Estimated by a model fitted to DFT

surrogate HSE06 run on β-Ga2O3 (C2/m, No. 12), (Nb_Ga–Ca_Ga) defect complex (remark: shallow levels aren't counted) finished: (+/0) CTL above the VBM = 3.3 eV
ML-predicted r2SCAN run on CdTe, diffusion of the Ta_Cd-Vac_Cd complex, -1 charge state finished: migration barrier = 1.46 eV
ML-predicted HSE06 run on m-ZrO2, (W_Zr–Ta_Zr) defect complex finished: pair binding energy (Ta_Zr× + W_Zr× → (Ta_Zr-W_Zr)×, isolated defects minus complex) = 0.14 eV
surrogate HSE06 run on 4H-SiC, (H_i–Bi_C) defect complex finished: pair binding energy (Bi_C• + H_i• → (Bi_C-H_i)••, isolated defects minus complex) = 0.12 eV
ML-predicted HSE06 run on InGaZnO4 (P2/m, No. 10), (Mg_In–Hf_In) defect complex, modeled as an ordered alloy (remark: shallow levels aren't counted) finished: (+/0) CTL above the VBM = 0.17 eV
ML-predicted HSE06 run on monoclinic HfO2, (C_O–Br_O) defect complex finished: pair binding energy (Fermi level at the host's own trapped hole's level, isolated defects minus complex) = -1.89 eV
estimated HSE06 run on bixbyite In2O3 (Ia-3), C on O's site next to interstitial Fe finished: pair binding energy (C_O•• + Fe_i× → (C_O-Fe_i)••, isolated defects minus complex) = 0.74 eV
surrogate HSE06 run on ZnO, (Co_i–Se_O) defect complex (remark: shallow levels aren't counted) finished: (2+/+) CTL above the VBM = 1.34 eV
ML-predicted HSE06 run on HfSiO4 (I41/amd), Sr on Hf's site next to interstitial Ni finished: pair binding energy (Sr_Hf′′ + Ni_i′′ → (Sr_Hf-Ni_i)′′′′, isolated defects minus complex) = -0.85 eV
surrogate HSE06 run on rutile SnO2 (P4_2/mnm, No. 136), (Zr_Sn–La_Sn) defect complex (remark: shallow levels aren't counted) finished: (2+/+) CTL above the VBM = 0.08 eV
ML-HSE06 run on hexagonal La2O3 (P-3m1), Re on La's site next to Si on La's site finished: pair binding energy (n-type limit, EF = Ec, isolated defects minus complex) = 0.3 eV
estimated HSE06 run on ordered Hf0.5Zr0.5O2 (Pc, No. 7), (Ge_Hf–As_Hf) defect complex, modeled as an ordered alloy (remark: shallow levels aren't counted) finished: (3-/5-) CTL above the VBM = 5.02 eV